| Compound | Symmetry | Case | Functional | Remark | Result |
|---|---|---|---|---|---|
| AlGa2MgLa | I-4m2 | - | ML-r2SCAN | - | B_0 68 GPa |
| Y2Si2O7(010)/Ag2ZnSnS4(001) junction | - | - | ML-r2SCAN+rVV10 with HSE06 band edges | - | VBO (film relative to the substrate) -1.77 eV |
| MnSrSiO5 | P-1 | (010) surface plane | ML-r2SCAN+rVV10 | - | specific surface energy 1.21 J/m^2 |
| Ag4ScCa | C2/m | - | ML-r2SCAN | - | shear elastic modulus 24.0 GPa |
| Ir7Mn4Si6 | P-1 | - | ML-r2SCAN | - | ΔE_f -0.64 eV per atom |
| SiC(110) (zinc blende type)–NiAl(110) interface | - | - | ML-r2SCAN+rVV10 with HSE06 band edges | - | n-SBH 0.62 eV |
| AlB2(10-11) on top of CdSnP2(110) | - | - | ML-r2SCAN+rVV10 with HSE06 band edges | this method failed a lab check | n-SBH 0.20 eV |
| In0.0625Al0.25Ga0.6875As/Si0.09375Ge0.90625 on Al0.125Ga0.875P(001) | - | - | ML-HSE06 with spin–orbit coupling | this method failed a lab check | VBO (first layer relative to the second layer) -0.66 eV |
| ScPO4 | P3121 | (01-12) surface | an ML model of the study of adsorption in HSE06 (starting from r2SCAN's structures) | - | energy of hydrogen adsorption with the Heyd–Scuseria–Ernzerhof (HSE06) functional 0.74 eV |
| amorphous Si0.8Al0.11B0.09O1.9 | - | - | ML-r2SCAN with HSE06's shift | a learned potential made the glass; this method failed a lab check | predicted optical band gap E_g from the Tauc plot 7.53 eV |
| SnPt5RhCa | P4/mmm | (112) surface plane | ML-RPBE | - | E_ads(H) from RPBE -0.60 eV |
| monolayer GeSe/Sb(01-12) interface | - | - | ML-r2SCAN+rVV10 | - | unrelaxed W_sep 0.43 J/m^2 |